Machine-learning estimates, not calculations

ML-r2SCAN+rVV10 gives orthorhombic Au2O3(010) with a rhombohedral GeTe(11-20) overlayer a work of separation of 1.75 J/m^2.

ML-r2SCAN+rVV10 gives trigonal BaMg2Bi2(0001) with a trigonal CaZn2As2(0001) overlayer a work of separation of 0.94 J/m^2.

ML-r2SCAN+rVV10 gives hexagonal Dy(10-10) with a CrB-type TaB(001) overlayer a work of separation of 3.3 J/m^2.

ML-r2SCAN+rVV10 predicts that P63/mmc YCuO2(10-10) on I-42d CuAlS2(101) has a work of separation of 0.82 J/m^2.

ML-r2SCAN+rVV10 gives tetragonal Ga2AsP(100) [zincblende (110)] with a β-BaCu4S3(011) overlayer a work of separation of 1.07 J/m^2.

ML-r2SCAN+rVV10 gives an Ir(111) coating on AlF3(01−12) (rhombohedral trifluoride type) (remark: this method failed a lab check: a work of adhesion's change between two substrates) a work of separation of 0.35 J/m^2.

ML-r2SCAN+rVV10 gives a Li(110) coating on NbN(110) (rock salt type) (remark: this method has passed no lab check, and failed one on pairs that react) a work of separation of 2.51 J/m^2.

ML-r2SCAN+rVV10 predicts that fcc Pb(100) with a cubic LaMg(100) overlayer has a work of separation of 1.71 J/m^2.

ML-r2SCAN+rVV10 predicts that a Na(110) coating on Ta-terminated TaN(0001) (ε-TaN structure) (remark: this method has passed no lab check, and failed one on pairs that react) has a work of separation of 2.1 J/m^2.

ML-r2SCAN+rVV10 predicts that hexagonal ScB2(10-11) with a cubic V3Si(100) overlayer has a work of separation of 4.32 J/m^2.

ML-r2SCAN+rVV10 predicts that cubic V3Ge(110) with a hexagonal Pt2Ge(10-11) overlayer has a work of separation of 5.29 J/m^2.

ML-r2SCAN+rVV10 predicts that Ir(111) on HfC(110) (rock salt structure) (remark: this method has passed no lab check, and failed one on pairs that react) has a work of separation of 4.98 J/m^2.

ML-r2SCAN+rVV10 predicts that Cmcm SrSn(111) on I-42d ZnCN2(110) (remark: this method failed a lab check: work of separation) has a work of separation of 0.74 J/m^2.

ML-r2SCAN+rVV10 predicts that cubic RuAl(110) with a tetragonal Co2B(110) overlayer has a work of separation of 4.37 J/m^2.

ML-r2SCAN+rVV10 gives orthorhombic Ca3VN3(001) with a MoSi2-type TaNi2(001) overlayer (remark: this method failed a lab check: work of separation) a work of separation of 2.69 J/m^2.

ML-r2SCAN+rVV10 predicts that cubic BaMoO3(100) with a fcc Al(111) overlayer has a work of separation of 1.85 J/m^2.

ML-r2SCAN+rVV10 predicts that Cmcm NiB(010) on R-3m Bi(01-12) has a work of separation of 1.37 J/m^2.

ML-r2SCAN+rVV10 predicts that tetragonal TiGa3(112) with a hexagonal Ho(10-10) overlayer has a work of separation of 2.75 J/m^2.

ML-r2SCAN+rVV10 gives P4/mmm NbRu(110) on P63/mmc Zr2InN(0001) a work of separation of 4.47 J/m^2.

ML-r2SCAN+rVV10 predicts that cubic CsBr(110) with a tetragonal Th2N2Te(103) overlayer has a work of separation of 0.34 J/m^2.

ML-r2SCAN+rVV10 predicts that C2/c Nb2O5(100) on R-3 La4Ti3O12(0001) has a work of separation of 0.97 J/m^2.

ML-r2SCAN+rVV10 predicts that trigonal La2O2S(0001) with an orthorhombic HfSi2(021) overlayer (remark: this method failed a lab check: work of separation) has a work of separation of 1 J/m^2.

ML-r2SCAN+rVV10 predicts that orthorhombic HfTe5(010) with a hexagonal Hf5Al3N(0001) overlayer has a work of separation of 1.65 J/m^2.

ML-r2SCAN+rVV10 gives Pm-3m NdCd(100) on Pmmn Ag3Sn(001) a work of separation of 2.17 J/m^2.

ML-r2SCAN+rVV10 gives bcc W(111) with a fluorite-type PtIn2(111) overlayer a work of separation of 3.94 J/m^2.

ML-r2SCAN+rVV10 predicts that rhombohedral RbSmS2(11-20) with an orthorhombic Cu2SnTe3(121) overlayer (remark: this method failed a lab check: work of separation) has a work of separation of 0.63 J/m^2.

ML-r2SCAN+rVV10 predicts that cubic Cs2TeCl6(110) with a monoclinic ScNbO4(110) overlayer has a work of separation of 0.29 J/m^2.

ML-r2SCAN+rVV10 gives P63/mmc Ru(10-11) on P6/mmm CoSn(10-10) a work of separation of 3.83 J/m^2.

ML-r2SCAN+rVV10 gives SiO2(001) (I-42d) with a hexagonal TaSi2(10-10) overlayer (remark: this method failed a lab check: work of separation) a work of separation of 2.21 J/m^2.

ML-r2SCAN+rVV10 gives perovskite CaSnO3(001) with an orthorhombic LaFeO3(100) overlayer a work of separation of 3.02 J/m^2.

ML-r2SCAN+rVV10 predicts that cubic SrSe(100) with a tetragonal Ba2OTe(001) overlayer has a work of separation of 0.31 J/m^2.

ML-r2SCAN+rVV10 predicts that P-6m2 TaN(11-20) on F-43m AlP(111)A (remark: this method failed a lab check: work of separation) has a work of separation of 2.22 J/m^2.